Machine-learning estimates, not calculations

## GdGaO3(110) [Pnma] deposited on LiO(0001) [P63/mmc]
ML-r2SCAN+rVV10 results
work of separation: 1.6 J/m²